Surrogate-model predictions

Calculations on a monoclinic LuNbO4(010)/cubic LiCl(100) stack with ML-predicted r2SCAN+rVV10 yield a work of separation of 0.93 J/m². Calculations on a cubic YH2(110)/cubic LaRh2(111) stack with ML-predicted r2SCAN+rVV10 yield a work of separation of 2 J/m².